Rough figures, taken from calculations and perturbed at random

| formula | symmetry | case | functional | remark | result |
|---|---|---|---|---|---|
| HfO2 | P21/c | Sn on Hf moving with a neighbouring V_Hf, q = -4, monoclinic | approximate r2SCAN | - | rate-limiting migration barrier (along [0 0 1]) 3.05 eV |
| quartz-type GeO2 | - | He interstitial carrying total charge 0 | approximate r2SCAN | - | activation energy for migration (along [0 0 1]) 0.18 eV |
| Si2N2O | - | Fe on interstitial sites carrying total charge +2, orthorhombic, unpaired electrons: 4 | approximate r2SCAN | - | hopping barrier for long-range diffusion (along [0 0 1]) 0.82 eV |
| hexagonal La2O3 | - | Br in interstitial configuration with charge +1 | approximate r2SCAN | - | activation energy for migration (within the (0 0 1) plane) 3.27 eV |
| SiGe | F-43m | mobile interstitial N carrying total charge -1, ordered zinc-blende | approximate HSE06 | - | migration enthalpy (in all three dimensions) 0.89 eV |
| HfSiO4 | I41/amd | interstitial indium diffusion, zircon-type, charge +3 | approximate HSE06 | - | long-range migration barrier (along [0 0 1]) 0.8 eV |
| ZnO | - | Cu_Zn bound to a nearest-neighbour Zn vacancy carrying total charge -2, wurtzite, unpaired electrons: 1 | approximate r2SCAN | - | energy barrier for diffusion (excluding formation) (within the (0 0 1) plane) 1.87 eV |
| Y3Al5O12 | - | diffusing B interstitials, q = +3, garnet | approximate r2SCAN | - | migration energy (in all three dimensions) 1.37 eV |
| TiO2 | P42/mnm | F_O + V_O complex [+3], rutile | approximate r2SCAN | The guest and the vacancy have formal charges of one sign, so they may repel, and be kept together only by the definition | migration barrier (in all three dimensions) 1.51 eV |
| AlN | P63mc | mobile interstitial Ge in charge state +4, wurtzite | approximate r2SCAN | In r2SCAN a form with the displaced host atom further from the guest, or the host further rearranged, lies up to 0.5 eV below the lowest compact form | kinetic barrier to long-range diffusion (within the (0 0 1) plane) 2.08 eV |
| rock-salt MgO | - | interstitially diffusing N in charge state +1, unpaired electrons: 2 | approximate HSE06 | - | energy barrier for diffusion (excluding formation) (in all three dimensions) 2.81 eV |
| YF3 | - | diffusing Mg interstitials, q = +2, orthorhombic | approximate r2SCAN | - | energy barrier for diffusion (excluding formation) (along [0 1 0]) 1.74 eV |